# Surrogate-model predictions for known or invented materials

According to ML-DFT (r2SCAN), monoclinic Li2Ti10Be10Pd3 (space group P21/c) has a bulk modulus of 120 GPa.
According to ML-hybrid DFT (HSE06), a-Sc-La-Si-O (cation ratio Sc:La:Si = 44:31:25) (remark: a learned potential made the glass) has a predicted gap with tail states of 5.42 eV.
According to ML-DFT (r2SCAN), Y8Cu5Pt2Rh3Au4 (space group P1) has a shear modulus of 32.2 GPa.
At the ML-r2SCAN with HSE06 band edges level, Ga on Sn's site in MgSnN2 (space group Pna21) (remark: further charges may be stable) shows a transition level above valence band (0/-1) of 0.68 eV.